Predictions of a model fitted to DFT for known or invented materials.

With ML-r²SCAN, we obtain for glassy Ge–Te–S (31 at.% Ge, 54 at.% Te and 15 at.% S) (remark: a learned potential made the glass) a dielectric constant κ (static) of 21.2.

With ML-r²SCAN, we obtain for glassy TaSrOx (Ta:Sr = 91:9) (remark: a learned potential made the glass) a dielectric constant κ (static) of 18.7.

Calculations on amorphous Y51Nb49 oxide with ML-r²SCAN (remark: a learned potential made the glass) yield a dielectric constant κ (static) of 21.4.

With ML-r²SCAN, we obtain for amorphous Zr56Bi28Hf16 oxide (remark: a learned potential made the glass) a dielectric constant κ (static) of 24.5.

With ML-r²SCAN, we obtain for glassy Si-B-O-N (cation ratio Si:B = 78:22, N/(N+O) = 0.33) (remark: a learned potential made the glass) a dielectric constant κ (static) of 4.85.

Calculations on amorphous Zr51Bi29S20 oxide with ML-r²SCAN (remark: a learned potential made the glass) yield a dielectric constant κ (static) of 19.3.

With ML-r²SCAN, we obtain for glassy Mg-Zn-O-N (cation ratio Mg:Zn = 88:12, N/(N+O) = 0.5) (remark: a learned potential made the glass) a dielectric constant κ (static) of 11.7.

Calculations on amorphous Si53Te47 with ML-r²SCAN (remark: a learned potential made the glass) yield a dielectric constant κ (static) of 12.0.

Calculations on glassy Si-Ba-Ti-O-N (cation ratio Si:Ba:Ti = 76:13:11, N/(N+O) = 0.66) with ML-r²SCAN (remark: a learned potential made the glass) yield a dielectric constant κ (static) of 10.3.

With ML-r²SCAN, we obtain for glassy Si-B-O-N (cation ratio Si:B = 81:19, N/(N+O) = 0.51) (remark: a learned potential made the glass) a dielectric constant κ (static) of 5.74.

With ML-r²SCAN, we obtain for glassy LaHfAlOx (La:Hf:Al = 56:22:22) (remark: a learned potential made the glass) a dielectric constant κ (static) of 20.9.

With ML-r²SCAN, we obtain for glassy AlYTiOx (Al:Y:Ti = 72:21:7) (remark: a learned potential made the glass) a dielectric constant κ (static) of 11.7.

Calculations on amorphous Nb55Ti45 oxide with ML-r²SCAN (remark: a learned potential made the glass) yield a dielectric constant κ (static) of 27.7.

With ML-r²SCAN, we obtain for amorphous C35Na65 at 2.469 g/cm³ (remark: a learned potential made the glass) a dielectric constant κ (static) of 12.4.

Calculations on glassy Si–Te (58 at.% Si and 42 at.% Te) with ML-r²SCAN (remark: a learned potential made the glass) yield a dielectric constant κ (static) of 12.5.

With ML-r²SCAN, we obtain for glassy Zn-Mg-La-O-N (cation ratio Zn:Mg:La = 50:26:24, N/(N+O) = 0.73) (remark: a learned potential made the glass) a dielectric constant κ (static) of 18.4.

With ML-r²SCAN, we obtain for glassy SnSiInOx (Sn:Si:In = 68:23:9) (remark: a learned potential made the glass) a dielectric constant κ (static) of 12.1.

With ML-r²SCAN, we obtain for glassy InSiZrOx (In:Si:Zr = 86:7:7) (remark: a learned potential made the glass) a dielectric constant κ (static) of 16.0.

Calculations on glassy Ge–As–Te (27 at.% Ge, 15 at.% As and 58 at.% Te) with ML-r²SCAN (remark: a learned potential made the glass) yield a dielectric constant κ (static) of 24.2.

Calculations on glassy lanthanum boron oxide (B/(La+B) = 0.44) with ML-r²SCAN (remark: a learned potential made the glass) yield a dielectric constant κ (static) of 16.7.

With ML-r²SCAN, we obtain for glassy Ge–Sb–Se (8 at.% Ge, 13 at.% Sb and 79 at.% Se) (remark: a learned potential made the glass) a dielectric constant κ (static) of 12.6.

With ML-r²SCAN, we obtain for glassy LaHfSiOx (La:Hf:Si = 50:36:14) (remark: a learned potential made the glass) a dielectric constant κ (static) of 19.9.

Calculations on glassy SiAlBOx (Si:Al:B = 56:22:22) with ML-r²SCAN (remark: a learned potential made the glass) yield a dielectric constant κ (static) of 4.25.

With ML-r²SCAN, we obtain for glassy Si:H (27 at.% H, density 2.651 g/cm³) (remark: a learned potential made the glass) a dielectric constant κ (static) of 16.8.

With ML-r²SCAN, we obtain for glassy Si-B-O-N (cation ratio Si:B = 70:30, N/(N+O) = 0.4) (remark: a learned potential made the glass) a dielectric constant κ (static) of 5.03.

With ML-r²SCAN, we obtain for glassy SnSiHfInOx (Sn:Si:Hf:In = 57:24:14:5) (remark: a learned potential made the glass) a dielectric constant κ (static) of 12.3.

Calculations on glassy TiYOx (Ti:Y = 76:24) with ML-r²SCAN (remark: a learned potential made the glass) yield a dielectric constant κ (static) of 28.1.

With ML-r²SCAN, we obtain for glassy Si0.852C0.148:H (39 at.% H, density 2.000 g/cm³) (remark: a learned potential made the glass) a dielectric constant κ (static) of 11.4.

With ML-r²SCAN, we obtain for glassy GaZrOx (Ga:Zr = 51:49) (remark: a learned potential made the glass) a dielectric constant κ (static) of 17.1.

Calculations on glassy BiPbBaOx (Bi:Pb:Ba = 50:40:10) with ML-r²SCAN (remark: a learned potential made the glass) yield a dielectric constant κ (static) of 19.3.

With ML-r²SCAN, we obtain for amorphous Al68La22Si10 oxide (remark: a learned potential made the glass) a dielectric constant κ (static) of 11.6.

With ML-r²SCAN, we obtain for amorphous Ge32S27Te30Se11 (remark: a learned potential made the glass) a dielectric constant κ (static) of 13.1.